Machine-learning estimates, not calculations

hexagonal GaN, Hf_Ga–O_N pair; ML-predicted HSE06 hybrid DFT; pairing energy (Hf_Ga^{+1} + O_N^{+1} → (Hf_Ga–O_N)^{+2}, energy released on pairing): -0.52 eV